# A fitted model's guesses

We ran ML-r²SCAN+rVV10 on glassy Nb57Se28Ge15 (remark: a learned potential made the glass) and found that its formation energy relative to the pure elements is -0.49 eV/atom.